Calculated results with some random noise added

Crystal, Symmetry, System, Method, Remark, Result
wurtzite AlN, -, Y at a site normally held by Al directly beside Ga at a site normally held by Al, approximate HSE06, -, equilibrium binding energy at the valence band's top 0.08 eV
"hafnon, HfSiO4", -, B substituting for Si in the first coordination shell of the O monovacancy, approximate HSE06, -, binding energy (Fermi level at the valence band's top) 1.11 eV
zinc-blende GaP, -, "phosphorus vacancy paired with an extra, interstitial hydrogen atom", approximate HSE06, v_P–H_i can rearrange into a lower defect; v_P can rearrange into a lower defect, energy gain upon v_P(+1) + H_i(+1) → v_P–H_i(+2) 1.09 eV
rhombohedral LaAlO3, -, nearest-neighbour configuration of a single N atom replacing O and the N_O substitutional defect, approximate HSE06, -, binding energy (positive if they attract) (between neutral defects) 1.26 eV
4H-SiC, P63mc, "Be on Si's site next to vanadium (V, which isn't a vacancy) on Si's site", approximate HSE, -, binding energy (positive if they attract) (between neutral defects) 1.53 eV
alpha-Al2O3, -, single Zn atom replacing Al and substitutional Ca on the Al site on neighbouring sites, approximate HSE06, the host may rearrange around Ca_Al–Zn_Al(+1), reaction energy gain for Ca_Al(+1) + Zn_Al(0) → Ca_Al–Zn_Al(+1) 1.05 eV
monoclinic ZrO2, P21/c, Mg-on-Zr substitution directly beside the C-on-O substitution, approximate HSE06, -, charge-conserving binding energy for C_O(0) + Mg_Zr(-2) → C_O–Mg_Zr(-2) -0.09 eV
wurtzite ZnO, P63mc, nearest-neighbor pair of a H atom at an interstitial site and a vacant O site, approximate HSE06, the atom fills the vacancy, binding energy for all-neutral constituents 0.39 eV
zinc-blende SiGe, F-43m, "single H interstitial in the first coordination shell of a single B atom replacing Ge, an ordered alloy", approximate HSE06, -, binding energy for B_Ge(-1) + H_i(-1) → B_Ge–H_i(-2) 0.12 eV
β-Ga2O3, C2/m, C_O-In_Ga pair, approximate HSE06, -, defect-pair binding energy for C_O(-2) + In_Ga(0) → C_O–In_Ga(-2) 0.21 eV
alpha-quartz SiO2, P3221, Al on Si's site next to Mg on Si's site, approximate HSE06, the host may rearrange around Mg_Si(0), complex binding energy for total charge -1 1.14 eV
zinc-blende GaAs, -, 1NN complex of the H_i defect with Si substituting for Ga, approximate HSE06, -, binding energy when E_F lies at the conduction band's bottom 0.87 eV
wurtzite GaN, -, Ca occupying one Ga site as a nearest neighbour of the Mg_Ga substitutional defect, approximate HSE06, the host may rearrange around Ca_Ga–Mg_Ga(+1), binding energy for E_F pinned at the valence band's top 0.74 eV
germanium, -, first-neighbour pair formed by a vacancy on the Ge sublattice and As occupying one Ge site, approximate HSE06, -, energy gain upon As_Ge(+1) + v_Ge(-4) → As_Ge–v_Ge(-3) 1.64 eV
rutile GeO2, P42/mnm, Ga on Ge's site next to Si on Ge's site, approximate HSE06, -, binding energy with pair and constituents neutral 0.08 eV
monoclinic HfO2, -, nearest-neighbour configuration of the Si-on-Hf substitution and a single Mg atom replacing Hf, approximate HSE06, the host may rearrange around Mg_Hf–Si_Hf(0), "binding energy, neutral complex from neutral partners 1.39 eV"